# Approximate values from a learned model for known or invented materials

1. Ba<sub>3</sub>BiS<sub>4</sub> (#139): ML-r2SCAN+rVV10 resistivity times mean free path along best axis 23.5 ×10⁻¹⁶ Ω m²
2. RhPd<sub>6</sub>Sn (#123): ML-r²SCAN resistivity times mean free path along best axis 11.5 ×10⁻¹⁶ Ω m²
3. Y2MnGa8FeCo (R-3m): ML-r²SCAN resistivity times mean free path along best axis 21.9 ×10⁻¹⁶ Ω m²
4. YFeB<sub>14</sub> (#74): ML-r²SCAN resistivity times mean free path along best axis 46.3 ×10⁻¹⁶ Ω m²
5. Ti<sub>2</sub>FeIr<sub>9</sub> (#42): ML-r²SCAN resistivity times mean free path along best axis 11.1 ×10⁻¹⁶ Ω m²
6. SrZn<sub>2</sub>Al<sub>2</sub> (#139): ML-r²SCAN resistivity times mean free path along best axis 11.6 ×10⁻¹⁶ Ω m²
7. Ba3Ru2Te4 (C2/m): ML-r2SCAN+rVV10 resistivity times mean free path along best axis 37.9 ×10⁻¹⁶ Ω m²
8. Zr2AlNi (Amm2): ML-r²SCAN resistivity times mean free path along best axis 10.0 ×10⁻¹⁶ Ω m²
9. Fe3Pt12Ga (P4/mmm): ML-r²SCAN resistivity times mean free path along best axis 13.9 ×10⁻¹⁶ Ω m²
10. Pd<sub>8</sub>ZnSb<sub>2</sub> (#71): ML-r²SCAN resistivity times mean free path along best axis 13.8 ×10⁻¹⁶ Ω m²
11. Co6RhSi (P4/mmm): ML-r²SCAN resistivity times mean free path along best axis 8.5 ×10⁻¹⁶ Ω m²
12. Zr<sub>3</sub>Ru<sub>2</sub>PtAl<sub>3</sub> (#189): ML-r²SCAN resistivity times mean free path along best axis 8.6 ×10⁻¹⁶ Ω m²
13. RbCuCrTe<sub>3</sub> (#11): ML-r2SCAN+rVV10 resistivity times mean free path along best axis 25.0 ×10⁻¹⁶ Ω m²
14. BaAlGe (#194): ML-r²SCAN resistivity times mean free path along best axis 19.3 ×10⁻¹⁶ Ω m²
15. Ca<sub>3</sub>Zn<sub>21</sub>InNi<sub>5</sub>Ge<sub>6</sub> (#1): ML-r²SCAN resistivity times mean free path along best axis 18.6 ×10⁻¹⁶ Ω m²
16. Mg4MnO3N8 (R-3m): ML-r²SCAN resistivity times mean free path along best axis 58.4 ×10⁻¹⁶ Ω m²
17. LaPtLu<sub>2</sub> (#63): ML-r²SCAN resistivity times mean free path along best axis 16.7 ×10⁻¹⁶ Ω m²
18. Zr2GaGe3 (Amm2): ML-r²SCAN resistivity times mean free path along best axis 16.3 ×10⁻¹⁶ Ω m²
19. MgSc<sub>6</sub>In<sub>7</sub>Te<sub>14</sub> (#148): ML-r2SCAN+rVV10 resistivity times mean free path along best axis 67.5 ×10⁻¹⁶ Ω m²
20. MnZn<sub>3</sub>Ni<sub>2</sub>Sn<sub>2</sub> (#12): ML-r²SCAN resistivity times mean free path along best axis 16.3 ×10⁻¹⁶ Ω m²
21. CaPtAuSn<sub>2</sub> (#129): ML-r²SCAN resistivity times mean free path along best axis 12.6 ×10⁻¹⁶ Ω m²
22. ordered ZnIn<sub>0.5</sub>Al<sub>1.5</sub> (#123): ML-r²SCAN resistivity times mean free path along best axis 6.67 ×10⁻¹⁶ Ω m²
23. SrCa5Sn6 (Cmmm): ML-r²SCAN resistivity times mean free path along best axis 14.6 ×10⁻¹⁶ Ω m²
24. Mn<sub>2</sub>W<sub>4</sub>Mo<sub>3</sub> (#164): ML-r²SCAN resistivity times mean free path along best axis 13.2 ×10⁻¹⁶ Ω m²